At the ML-DFT-r2SCAN level, Si0.5Ca0.39Ta0.11O1.405N0.174 glass (remark: a learned potential made the glass) shows a formation energy of -2.91 eV/atom.

At the ML-r2SCAN+D3 level, amorphous As17Se4Sb62Te17 (remark: a learned potential made the glass) shows a formation energy of 0.01 eV/atom.